Formula; Space group; System; Theory; Remark; Result
Cu1 Ni1 Pd1 Sc1; F-43m, #216; -; ML-r²SCAN; -; Ranganathan–Ostoja-Starzewski anisotropy index 6.7
Ba2 La1 Te1; P-6m2, #187; -; ML-r²SCAN; -; ρλ 68 ×10⁻¹⁶ Ω m²
As2 Ga1 K2 Li1; Ibam, #72; at 300 K; ML-r2SCAN+rVV10; -; anharmonic phonon linewidth as a percentage of phonon frequency (weighted by heat capacity) 1.65
Al4 C3 N1 Sm1; P21/c, #14; -; ML-r2SCAN+SOC; 4f levels left out; r2SCAN band gap with spin-orbit coupling 0.77 eV
Be1 O4 Zn3; R3m, #160; -; ML-r²SCAN; -; hole effective mass in the ab plane 1.37 mₑ
Ag1 Sb2 Y6; Immm, #71; -; ML-r²SCAN; -; density of states at the Fermi energy 0.62 per eV per atom
Al1 Ga2 In2; P4/mbm, #127; -; ML-r²SCAN; -; ħω_p (intraband, unscreened) 8.61 eV
La2 Se1 Sn1; I41/amd, #141; -; ML-r2SCAN+rVV10; -; bulk modulus −V(∂P/∂V) 59 GPa
UTi9V3Ir9; P21/m; -; ML-r²SCAN; -; density of states at the Fermi level with spin-orbit coupling 0.549 per eV per atom
ZnCoSi; P4/nmm; (001) surface; ML-r2SCAN+rVV10; -; mean of the two principal surface stresses (tension positive) 1.34 N/m
Pcca BiGaO3(010) on P-3m1 Sb2Te(0001); -; -; ML-r2SCAN+rVV10; -; shortest nearest-neighbor distance across the interface 3.38 Å
TaWO5; C2/c; at 300 K; ML-r²SCAN; -; κph with boundary scattering for 100 nm grains 6.6 W/m·K
Ce2 Ni1 Tl1 Zn1; P21/m, #11; -; ML-r²SCAN; -; reflectivity at 450 nm 51.1 %
Sr2Ca2Ti4PtSe2O17; P21/c; -; ML-r²SCAN; -; energy spacing of the two uppermost valence bands 0.003 eV
C14 Cu1 N2 O6 Si16; P21/c, #14; -; ML-r2SCAN+rVV10 shifted to the HSE06 gap; -; refractive index n (λ = 589 nm) 2.30
Ba2PdRe3Sb4; P-4m2; -; ML-r²SCAN; -; interband ε2 at 3 eV 11.0
O6 Ra1 Sr2 Yb2; P-1, #2; -; ML-r²SCAN; -; elastic constant C44 50.7 GPa
Ti3Mn6Sb2RhC6; P4/mmm; -; ML-r²SCAN; -; bulk modulus −V(∂P/∂V) 139 GPa
Cr1 La1 N1; P4/nmm, #129; -; ML-r2SCAN+rVV10; -; hyperbolic window width 0.000 eV
F6 Fr1 Rb1 Zr1; P312, #149; -; ML-r2SCAN+SOC; -; spin splitting of the valence band 10.70 meV
Co1 Rh1 Zn4; Cmmm, #65; -; ML-r²SCAN; -; elastic constant C13 111 GPa
O2 P1 Tl1; Cc, #9; -; ML-r²SCAN; -; total magnetic moment per atom 0.000 μ_B/atom
Nb1 O8 Ta1 Ti1 V1; P21/c, #14; -; ML-r2SCAN+U; -; density 6.30 g/cm³
Sr4Ga6O12Se; I-43m; -; ML-r²SCAN; -; phonon free energy at 50 K 59.7 meV per atom